All results below come from a machine-learned surrogate that estimates what the named method would give; none is a calculation or measurement. Some random noise has been added.

[ML-HSE06] The pair binding energy (energy of the isolated neutral defects minus that of the neutral pair) for the In-on-Mg substitution paired with a single P atom replacing O at nearest-neighbour distance in MgO (Fm-3m) is about 5.2 eV.
The predicted defect-pair binding energy for S occupying one Si site as a nearest neighbour of Ca occupying one Si site in SiGe (F-43m) (remark: all defects neutral), using ML-HSE06, is 1.90 eV.
The predicted dopant segregation energy (best interface site relative to the semiconductor interior, negative if the interface is preferred) for an extra Zr atom between lattice sites sitting between the Nb film and the Ge(001) surface (remark: an idealized interface), using ML-r2SCAN, is -2.89 eV.
For a defect pair in Si (Fd-3m) with Br at a site normally held by Si next to an interstitial Cl atom, the ML-HSE06 neutral binding energy (referenced to the two isolated neutral defects, positive if pairing is favoured) is 2.7 eV.
Modelling a defect pair in bixbyite Sc2O3 with substitutional Te on the O site next to the Mo_Sc substitutional defect with ML-HSE06, one finds that the pair binding strength (energy by which the neutral pair lies below its separate neutral constituents) is about 1.5 eV.
Method: ML-HSE06; property: defect-pair binding energy (all species neutral, positive for attraction); structure: Ga occupying one Si site next to one Au atom in an interstitial position in SiGe, ordered as zinc blende (the real alloy is random); value: 1.1 eV.
In the case of a complex of the Sc_i defect and one Pt atom in place of a host Ge atom at nearest-neighbour separation in SiGe, the neutral-state binding energy from ML-HSE06 is about 2.2 eV.
If ML-HSE06 is used for a vacancy whose nearest neighbours include one In and two C in germanium, the resulting vacancy-dopant cluster binding energy (amount by which the neutral cluster lies below all its isolated neutral parts) is about 1.4 eV.
For substitutional Se at an interface site in the Y2Au (relaxed from COD 2018284)/Si(001) stack (remark: an idealized interface), the ML-r2SCAN interfacial segregation energy (energy at the preferred interface site, taking the semiconductor interior as zero) is -4.2 eV.
Estimated neutral-pair binding energy (positive when the pair is more stable than its separate neutral parts) for SiGe, ordered as zinc blende (the real alloy is random) containing Ni at a site normally held by Si and B at an interstitial site as nearest neighbours (ML-HSE06): about 3.5 eV.
ML-HSE06 cluster binding energy (isolated neutral vacancy and dopants minus the neutral cluster) for the vacancy-dopant cluster Se2N2V in silicon: 10.53 eV.
The table lists the ML-r2SCAN interface segregation energy (lowest-energy interface site minus semiconductor bulk site) for Rh2Sn on Si(111) with one Li atom in an interstitial position at the interface (remark: an idealized interface) as -1.0 eV.
The table lists the ML-r2SCAN+rVV10 interfacial work of separation for Al(001) deposited over a sheet density of 1.2e15 Si atoms per cm² on Mo2C(110) (ζ-Fe2N structure) (remark: this method has passed no lab check, and failed one on pairs that react) as 1.79 J/m2.
Our ML-r2SCAN estimate of the bulk-to-interface transfer energy (dopant energy at the best interface site minus that in the semiconductor) for a single As atom replacing Ge at the Mo3Si/Ge(110) interface (remark: an idealized interface) is -1.0 eV.
Note on a single Sc atom replacing Si and Li substituting for Ge on neighbouring sites in SiGe, ordered as zinc blende (the real alloy is random): neutral-pair binding energy with ML-HSE06 is 2.8 eV.
